Compound; Symmetry; Functional; Result
Ba2Ru5Si4; Fmmm, No. 69; ML-r2SCAN; crystal binding energy relative to isolated atoms 5.50 eV per atom
Sr6HoSc(AlO3)6; C2, No. 5; ML-r2SCAN; birefringence 0.013